A fitted model's guesses (not first-principles results):

Crystal; Space group; Case; Method; Remark; Result
ZnAl3O5; C2/c; interstitial Al, in the growth that favours it most; ML-r2SCAN with HSE06 band edges; further charges may be stable; defect formation energy with E_F halfway between the VBM and CBM 5.86 eV
monoclinic Pd8Mn2Ti; C2/m, #12; -; ML-DFT-r2SCAN; -; K_0 165 GPa
Pt (platinum); -; single copper impurity atom; ML-DFT-r2SCAN; -; E_sol relative to the pure solute element -0.45 eV
tetragonal Hf2Si (001)/cubic CdF2 (110) interface; -; -; ML-r2SCAN+rVV10 with HSE06 band edges; this method failed a lab check; n-SBH -0.07 eV